# Surrogate-model predictions for materials that may not exist (not calculations)

[ML-r²SCAN] CuNi9Zn2 (Fd-3m): rigidity modulus = 84 GPa
[ML-r²SCAN] Y₃Sn₂Pd₃Zn (Amm2): bulk modulus B_0 = 100 GPa
[ML-r2SCAN+rVV10 with HSE06 band edges] Pb(111)/1L-MoTe₂ junction (remark: this method failed a lab check): Schottky barrier Φ_n = 0.44 eV
[ML-r2SCAN+rVV10] TlLaGeS₄ (P2₁/m): ΔE_f = -1.23 eV per atom
[ML-r2SCAN+rVV10] PF3 (Cmc21), (131) surface: γ_surf = 0.09 J m-2
[ML-r2SCAN+rVV10 with HSE06 band edges] Ge₈Te₇S (R3m), F_Te center, at the allowed chemical potentials that minimize its formation energy (remark: further charges may be stable): E_form (E_F at midgap) = 1.52 eV
[ML-r2SCAN+rVV10 with HSE06 band edges] Im-3m V(100) on Fdd2 Sr3As4(010) (remark: this method failed a lab check): Schottky barrier Φ_n = 0.38 eV
[ML-r²SCAN] MnAl2Sn (I-4m2): ΔE_f = 0.01 eV per atom
[ML-r2SCAN with HSE06's shift] amorphous Si50Hf50 oxynitride with 23% N (remark: a learned potential made the glass; this method failed a lab check): estimated Tauc optical gap = 4.45 eV
[ML-r2SCAN+rVV10] amorphous Si₀.₅₇Zr₀.₃₁B₀.₁₂O₁.₉₄ (remark: a learned potential made the glass): mass density (ρ) = 3.10 g/cm3
[ML-r²SCAN] YB₂/AlGaN₂(0001̄) contact: interfacial energy = 0.16 J m-2
[ML-r²SCAN] Th₇Hf₃O₂₀ (P1): estimated bandgap = 4.80 eV